Q: What does ML-r2SCAN+rVV10 with HSE06 band edges give for I4/mmm MoSi2(110) on Cmce BaB2Se6(001) (remark: this method failed a lab check)?
A: The electron barrier is 1.19 eV.

Task: estimate the ML-r2SCAN+rVV10 with HSE06 band edges result for a bcc V(100)/trigonal MgI2(0001) stack (remark: this method failed a lab check).
Answer: electron barrier 0.44 eV

Q: What does ML-r2SCAN+rVV10 with HSE06 band edges give for a monoclinic Pt5Se4(001)/tetragonal PrOBr(001) stack (remark: this method failed a lab check; 4f levels left out)?
A: The electron barrier is 2.73 eV.

Task: estimate the ML-r2SCAN+rVV10 with HSE06 band edges result for I4/mcm CoSn2(101) on Pnnm RuSb2(010), fit 3 (remark: this method failed a lab check).
Answer: electron barrier -0.10 eV